Estimated by a model fitted to DFT

According to surrogate HSE06, the Si–vacancy complex (Si_In–V_Ga) in IGZO (P2/m) (an ordered alloy) (remark: shallow levels aren't counted) has a triple donor level (+3/+2) above Ev of 0.06 eV. At the ML-predicted HSE06 level, the Ga–Sn complex (Ga_Al–Sn_Al) in α-alumina (R-3c) (remark: shallow levels aren't counted) shows a transition level (+1/−1) above Ev of 5.77 eV. At the ML-estimated HSE06 level, Y on Hf's site next to interstitial Fe in HfO2 (Pca21) shows a binding energy Eb for (Y_Hf–Feᵢ)⁺¹ from Y_Hf⁻¹ + Feᵢ⁺² (> 0 is attractive) of 0.54 eV. According to ML-estimated HSE06, the Ag–Zr complex (Ag_Ga–Zr_Ga) in β-gallium oxide (C2/m) has a binding energy Eb for Fermi energy at the conduction band edge (> 0 is attractive) of 0.98 eV.